Estimated by a model fitted to DFT

formula  theory  remark  interfacial work of separation [J/m2]
Fm-3m Pt(100) on I41md NbAs(103)  estimated r2SCAN+rVV10  -  3.62
Au (001) bonded to C-terminated antiperovskite-structured Ti3AlC (111)  estimated r2SCAN+rVV10  this method has passed no lab check, and failed one on pairs that react  3.01
P63mc AlN(10-10) on Pnma PbBr2(001)  estimated r2SCAN+rVV10  -  0.65
hexagonal Zr5Si3 (10-11)/cubic PbTe (111)  estimated r2SCAN+rVV10  this method failed a lab check: work of separation  2.07
Pnma CoB(110) on Pbca PdSe2(001)  estimated r2SCAN+rVV10  this method failed a lab check: work of separation  1.57
Mo (110) bonded to V-terminated A15-structured V3Si (111)  estimated r2SCAN+rVV10  this method has passed no lab check, and failed one on pairs that react  4.84
hexagonal TaB2 (10-12)/CsCl-type NdCd (100)  estimated r2SCAN+rVV10  -  3.36
Pm-3n V3Sb(111) on P6322 Ni3N(0001)  estimated r2SCAN+rVV10  -  4.86
antifluorite Ir2P (111)/monoclinic PbTi3O7 (001)  estimated r2SCAN+rVV10  this method failed a lab check: work of separation  1.3
orthorhombic NiGe (011)/tetragonal TiGa3 (112)  estimated r2SCAN+rVV10  -  2.22
tetragonal Mo5Si3 (101)/tetragonal TiH2 (101)  estimated r2SCAN+rVV10  -  2.92
cubic ErAuSn (110)/anti-Ruddlesden-Popper Ca4P2O (001)  estimated r2SCAN+rVV10  -  1.34